gallium nitride (101̄0) with an yttrium dicarbide overlayer was studied in ML-r2SCAN with HSE06 band edges (remark: this method failed a lab check), where its electron barrier equals 0.99 eV.

Within ML-r2SCAN meta-GGA, a (001)-oriented B1 Fe2 Ni1 surface (I4̄, #82) is found to have a work function of 4.83 eV.

Cu1 Sr1 Zn11 (P2₁, #4) was studied in ML-r2SCAN meta-GGA, where its bulk modulus equals 82 GPa.

a (112̄)-oriented Ca5 Hf2 N6 surface (C2/m, #12) (from the bulk band edges) was studied in ML-HSE06 hybrid DFT, where its ionization energy equals 3.19 eV.

In0.375Al0.625N/Al0.125Ga0.875N on In0.125Al0.875N(0001) was studied in ML-HSE06 + SOC (remark: this method failed a lab check), where its hole barrier from the first layer into the second equals 0.19 eV.

As1 Ba2 Rh1 (P2₁/m, #11) was studied in ML-r2SCAN meta-GGA, where its bulk modulus equals 37.6 GPa.

ordered In₀.₁₂₅Ga₀.₈₇₅NbO₄ (Cm, #8) was studied in ML-r2SCAN+U and HSE06, where its static permittivity equals 16.5.

Within ML-r2SCAN+rVV10, Fm-3m TiN(100) on P6/mmm NbB2(10-11) (remark: this method failed a lab check) is found to have a work of separation of 1.84 J/m².